ML estimates (not calculations)

Calculations on MnF2 (100) [P42/mnm]/BaTe3 (001) [P-421m] with ML-r2SCAN+rVV10 with HSE06 band edges yield a valence band offset of MnF2 with respect to BaTe3 of -1.21 eV.

With ML-r2SCAN+rVV10 with HSE06 band edges, we obtain for 4H SiC(10-10) on Fm-3m SrO(100) a valence band offset of SiC with respect to SrO of 1.80 eV.

Calculations on Ba2PCl (10-14) [R-3m]/KTaO3 (110) [Pm-3m] with ML-r2SCAN+rVV10 with HSE06 band edges yield a valence band offset of Ba2PCl with respect to KTaO3 of 3.15 eV.

Calculations on ZrCoBi (110) [F-43m]/AgAlTe2 (110) [I-42d] with ML-r2SCAN+rVV10 with HSE06 band edges yield a valence band offset of ZrCoBi with respect to AgAlTe2 of 0.60 eV.